Task: estimate the ML-r²SCAN+rVV10 result for melt-quenched amorphous As55Te28Se17 (remark: a learned potential made the glass).
Answer: Young modulus 19.4 GPa

Task: estimate the ML-r²SCAN+rVV10 result for amorphous Si70H18N12 at 2.388 g/cm³ (remark: a learned potential made the glass).
Answer: Young modulus 113 GPa

Task: estimate the ML-r²SCAN+rVV10 result for melt-quenched amorphous 51.4Al2O3-28.8Ta2O5-19.8ZrO2 (mol%) (remark: a learned potential made the glass).
Answer: Young modulus 128 GPa

Q: What does ML-r²SCAN+rVV10 give for melt-quenched amorphous Ge28O30Se42 (remark: a learned potential made the glass)?
A: The Young modulus is 22.5 GPa.

Task: estimate the ML-r²SCAN result for a-Zr74Si12W14 (remark: a learned potential made the glass; the modulus is about 15% above a fully relaxed glass's).
Answer: Young modulus 92 GPa

Task: estimate the ML-r²SCAN+rVV10 result for melt-quenched amorphous 77HfO2-23SrO (mol%) (remark: a learned potential made the glass).
Answer: Young modulus 117 GPa

Task: estimate the ML-r²SCAN+rVV10 result for melt-quenched amorphous 46Al2O3-43.8MgO-10.2TiO2 (mol%) (remark: a learned potential made the glass).
Answer: Young modulus 137 GPa

Q: What does ML-r²SCAN+rVV10 give for amorphous In55Se28Zn17 oxide (remark: a learned potential made the glass)?
A: The Young modulus is 83 GPa.

Q: What does ML-r²SCAN+rVV10 give for amorphous Si79Al13Fe8 oxynitride with 12% N (remark: a learned potential made the glass)?
A: The Young modulus is 89 GPa.

Q: What does ML-r²SCAN+rVV10 give for melt-quenched amorphous 56.1Ga2O3-19.3Al2O3-24.6SnO2 (mol%) (remark: a learned potential made the glass)?
A: The Young modulus is 131 GPa.

Task: estimate the ML-r²SCAN+rVV10 result for amorphous Hf84Ti10Al6 oxide (remark: a learned potential made the glass).
Answer: Young modulus 149 GPa

Task: estimate the ML-r²SCAN result for a-Co38Ta41B14P7 (remark: a learned potential made the glass; the modulus is about 15% above a fully relaxed glass's).
Answer: Young modulus 192 GPa

Task: estimate the ML-r²SCAN result for a-Cu53Al47 (remark: a learned potential made the glass; the modulus is about 15% above a fully relaxed glass's).
Answer: Young modulus 112 GPa

Q: What does ML-r²SCAN give for a-Fe65B25Cr10 (remark: a learned potential made the glass; the modulus is about 15% above a fully relaxed glass's)?
A: The Young modulus is 184 GPa.

Q: What does ML-r²SCAN+rVV10 give for melt-quenched amorphous 56.2Sc2O3-43.8SiO2 (mol%) (remark: a learned potential made the glass)?
A: The Young modulus is 114 GPa.

Task: estimate the ML-r²SCAN+rVV10 result for amorphous N77Mg23 oxynitride with 91% N (remark: a learned potential made the glass).
Answer: Young modulus 50.8 GPa

Q: What does ML-r²SCAN+rVV10 give for melt-quenched amorphous C80H20 (2.001 g/cm3) (remark: a learned potential made the glass)?
A: The Young modulus is 192 GPa.

Q: What does ML-r²SCAN give for amorphous Co51Zr33B16 (remark: a learned potential made the glass; the modulus is about 15% above a fully relaxed glass's)?
A: The Young modulus is 128 GPa.

Task: estimate the ML-r²SCAN+rVV10 result for amorphous Si29Ge14Te57 (remark: a learned potential made the glass).
Answer: Young modulus 21.8 GPa

Task: estimate the ML-r²SCAN+rVV10 result for amorphous Hf57Al34Zr9 oxide (remark: a learned potential made the glass).
Answer: Young modulus 153 GPa

Task: estimate the ML-r²SCAN+rVV10 result for melt-quenched amorphous 76.5TeO2-19.1Na2O-4.3La2O3 (mol%) (remark: a learned potential made the glass).
Answer: Young modulus 38.8 GPa

Q: What does ML-r²SCAN+rVV10 give for melt-quenched amorphous 50Y2O3-50Ta2O5 (mol%) (remark: a learned potential made the glass)?
A: The Young modulus is 106 GPa.

Q: What does ML-r²SCAN give for a-Fe55Co37Mo8 (remark: a learned potential made the glass; the modulus is about 15% above a fully relaxed glass's)?
A: The Young modulus is 160 GPa.

Q: What does ML-r²SCAN+rVV10 give for melt-quenched amorphous Al0.67Hf0.21Y0.12O0.737N0.579 (remark: a learned potential made the glass)?
A: The Young modulus is 163 GPa.